Machine-learning estimates, not calculations

Compound & Method & Remark & Result \\
\hline
P6/mmm FeSn (20-21) on top of Pnma Nb2C (100) & estimated r2SCAN+rVV10 & - & separation work 2.6 J/m² \\
I4/mmm TaNi2 (110) on top of Fm-3m NdS (100) & estimated r2SCAN+rVV10 & - & separation work 2.2 J/m² \\
Fd-3m YRh2 (100) on top of P-43m Cu3VSe4 (100) & estimated r2SCAN+rVV10 & this method failed a lab check: work of separation & separation work 1.9 J/m² \\
Fmmm Cs2P3 (001) on top of P6_3mc GaN (10-10) & estimated r2SCAN+rVV10 & - & separation work 0.4 J/m² \\
Pm-3n W (111) on top of P6_3mc ZnO (10-10) & estimated r2SCAN+rVV10 & this method failed a lab check: work of separation & separation work 2.8 J/m² \\
Fm-3m CaF2 (111) on top of C2/m Gd3BiO3 (20-1) & estimated r2SCAN+rVV10 & - & separation work 1.2 J/m² \\
Pnma CoB (110) on top of Pnma CaZrO3 (010) & estimated r2SCAN+rVV10 & this method failed a lab check: work of separation & separation work 2.2 J/m² \\
Pd (111)/orthorhombic perovskite-type NaTaO3 (120) interface & estimated r2SCAN+rVV10 & this method failed a lab check: a work of adhesion's change between two substrates & ideal work of separation (W_sep) 0.8 J/m² \\
Fm-3m Al (110) on top of P2_1/m Ta2Se3 (10-1) & estimated r2SCAN+rVV10 & - & separation work 0.8 J/m² \\
Fm-3m KCl(100) on Fm-3m Xe(110) & estimated r2SCAN+rVV10 & - & separation work 0.1 J/m² \\
P6_3/mcm Ti5Si3 (0001) on top of P6_3/mmc Co (0001) & estimated r2SCAN+rVV10 & - & separation work 4.3 J/m² \\
Pm-3m LaZn(110) on I222 Ag2BaSnS4(001) & estimated r2SCAN+rVV10 & this method failed a lab check: work of separation & separation work 1.8 J/m² \\
P6_3/m Nb3Te4 (10-10) on top of Fd-3m Ca2Nb2O7 (110) & estimated r2SCAN+rVV10 & this method failed a lab check: work of separation & separation work 1.3 J/m² \\
P4/mbm Nb3Si2 (110) on top of P-4m2 AlGaAs2 (100) [zincblende (110)] & estimated r2SCAN+rVV10 & this method failed a lab check: work of separation & separation work 2.7 J/m² \\
R-3m Sr2NBr(0001) on P21/c Ag2SiS3(10-1) & estimated r2SCAN+rVV10 & - & separation work 0.4 J/m² \\
P-42_1m BaSe3 (100) on top of R-3m Cs2O (0001) & estimated r2SCAN+rVV10 & - & separation work 0.4 J/m² \\
P63/mmc Zr2InN(0001) on P6/mmm HfB2(10-11) & estimated r2SCAN+rVV10 & - & separation work 4.4 J/m² \\
Pm-3m SmRh (100) on top of Fm-3m CeO2 (111) & estimated r2SCAN+rVV10 & this method failed a lab check: work of separation & separation work 2.5 J/m² \\
R-3m Ti5Al2C3 (0001) on top of I4/mmm Ba2HfS4 (001) & estimated r2SCAN+rVV10 & this method failed a lab check: work of separation & separation work 1.6 J/m² \\
I4_1/amd Sn (110) on top of P6_222 NbGe2 (10-11) & estimated r2SCAN+rVV10 & - & separation work 1.7 J/m² \\
Ru(0001) on K-ended KMgF3(001) (cubic perovskite structure) & estimated r2SCAN+rVV10 & this method failed a lab check: a work of adhesion's change between two substrates & ideal work of separation (W_sep) 0.4 J/m² \\
P6_3/mmc AuSn (0001) on top of P6_3/mmc Re (0001) & estimated r2SCAN+rVV10 & - & separation work 3 J/m² \\
Fm-3m Au (111) on top of P4/mmm CoPt (101) & estimated r2SCAN+rVV10 & - & separation work 2.8 J/m² \\
Pm-3m ThRh3 (111) on top of R3m MoS2 (0001) & estimated r2SCAN+rVV10 & this method failed a lab check: work of separation & separation work 1.5 J/m² \\